Surrogate-model predictions

Calculations on the Y_Zn-V_Zn pair in the -1 charge state in ZnSe (space group F-43m) (zinc-blende) with estimated r2SCAN yield an activation energy for migration of 1.66 eV. Calculations on the Be_Al-Ge_Al pair in α-Al2O3 with ML-HSE06 yield an energy released by the reaction Be_Al(-1) + Ge_Al(+1) → Be_Al–Ge_Al(0) of 0.72 eV. With ML-HSE06, we obtain for arsenic in place of one nitrogen atom next to magnesium replacing an aluminum atom in wurtzite AlN a binding energy (positive if they attract) (As_N(+2) + Mg_Al(0) → As_N–Mg_Al(+2)) of 2.02 eV. With estimated HSE06, we obtain for an extra, interstitial F atom beside O on the C site in diamond (C) (remark: shallow levels aren't counted) an energy of the 0/-1 transition above the valence band top of 3.66 eV. With estimated HSE06, we obtain for a single Mo atom replacing Ga next to the Ca_Ga substitutional defect in β-Ga2O3 (remark: shallow levels aren't counted) a transition level above valence band (0/-1) of 3.61 eV. With ML-predicted r2SCAN, we obtain for Sb atom at an interstitial site [+3] in monoclinic ZrO2 a migration enthalpy of 2.41 eV. Calculations on a single W atom replacing Ge and one Sn atom in place of a host Ge atom on neighbouring sites in SiGe, ordered as zinc blende (the real alloy is random) with surrogate HSE06 yield a neutral binding energy of 0.05 eV. Calculations on an extra Mn atom between lattice sites paired with an interstitial Cl atom at nearest-neighbour distance in zinc-blende GaAs with surrogate HSE06 yield a pair binding energy (Cl_i(0) + Mn_i(+1) → Cl_i–Mn_i(+1)) of 0.88 eV. With ML-predicted HSE06, we obtain for a missing Si atom beside substitutional Mg on the Si sublattice in α-quartz SiO2 (space group P3221) a binding energy of the complex formed via Mg_Si(-2) + v_Si(-2) → Mg_Si–v_Si(-4) of -1.12 eV. With ML-HSE06, we obtain for a complex of Cl substituting for C and a Co atom at an interstitial site in 4H-SiC (remark: shallow levels aren't counted) a ε(+4/+3) − E_V of 0.78 eV. With ML-HSE06, we obtain for As on Si's site next to N on O's site in zircon-type HfSiO4 (remark: shallow levels aren't counted) an energy of the -2/-4 transition above the valence band top of 7.07 eV. Calculations on the O_Hf substitutional defect and O on the Hf sublattice side by side in Hf0.5Zr0.5O2 in hafnia's polar orthorhombic form, with Hf and Zr in alternate (001) planes with ML-estimated HSE06 yield a binding energy of the -6 complex of 0.49 eV. Calculations on Al on Mo's site next to interstitial Cl in 2H-MoS2 with surrogate HSE06 (remark: shallow levels aren't counted) yield a E(-1/-2) − E_VBM of 0.83 eV. Calculations on La at a site normally held by Hf as a nearest neighbour of interstitial N in HfO2 (space group Pca21) with estimated HSE06 yield an association energy for La_Hf(-1) + N_i(+2) → La_Hf–N_i(+1) of 0.67 eV. Calculations on Mo in place of one In atom next to interstitial Fe in bixbyite In2O3 with ML-estimated HSE06 yield a binding energy with pair and constituents neutral of 0.27 eV. Calculations on an Al_W substitution paired with a Ca atom occupying a W site in bulk 2H-WS2 with ML-estimated HSE06 yield a complex binding energy with E_F at the conduction band's bottom of -1.65 eV. With surrogate HSE06, we obtain for the nearest-neighbour pair of Sc substituting for Ga and substitutional Ag on the Ga site in wurtzite GaN (space group P63mc) a binding energy (positive if they attract) (Ag_Ga(0) + Sc_Ga(0) → Ag_Ga–Sc_Ga(0)) of 0.08 eV. With ML-predicted HSE06, we obtain for the nearest-neighbour pair of substitutional Cd on the La site and Sr occupying one La site in hexagonal La2O3 (remark: shallow levels aren't counted) a charge transition level (0/-1) below the conduction band minimum of 4.41 eV. Calculations on the Ge interstitial in the -2 charge state in fluorite CaF2 with surrogate HSE06 yield a long-range migration barrier of 1 eV. Calculations on a nearest-neighbor pair of an extra, interstitial Li atom and a C atom occupying a P site in zinc-blende InP with ML-estimated HSE06 yield a binding energy, neutral complex from neutral partners of 1.76 eV. With ML-estimated HSE06, we obtain for a nearest-neighbor pair of Sr replacing a Ge atom and Sn on the Ge site in α-quartz GeO2 (remark: shallow levels aren't counted) a E_C − ε(-1/-2) of 2.58 eV. Calculations on the Be-on-In substitution with Na occupying one Zn site as its nearest neighbour in InGaZnO4 (space group P2/m) (an ordered alloy) with ML-HSE06 (remark: shallow levels aren't counted) yield a 0/-1 thermodynamic level below the CBM of 2.07 eV. Calculations on S on the N sublattice and P occupying one N site side by side in cubic BN with surrogate HSE06 yield a binding energy for P_N(0) + S_N(+1) → P_N–S_N(+1) of -0.3 eV. With surrogate HSE06, we obtain for the Zr_La substitutional defect with the B_La substitutional defect as its nearest neighbour in rhombohedral LaAlO3 (space group R-3c) a binding energy associated with B_La(-2) + Zr_La(0) → B_La–Zr_La(-2) of 0.65 eV.